Predictions of a model fitted to DFT for materials that may not exist (not simulated directly).

ML-r²SCAN predicts that a dilute Se solute in Cr (space group Fm-3m) has a solution enthalpy referenced to the pure solute element of 1.43 eV. ML-HSE gives a-Si₈As₃₅Te₃₃Se₂₄ (remark: a learned potential made the glass) a predicted electronic gap not counting tail states of 1.74 eV. ML-r²SCAN with HSE06's shift gives a-Ge₄₇Se₂₄S₂₉ (remark: a learned potential made the glass; this method failed a lab check) a predicted Tauc gap of 1.07 eV. ML-r²SCAN+rVV10 gives a-(Y₂O₃)₀.₃₇₉(HfO₂)₀.₆₂₁ (remark: a learned potential made the glass) a formation energy of -3.77 eV/atom.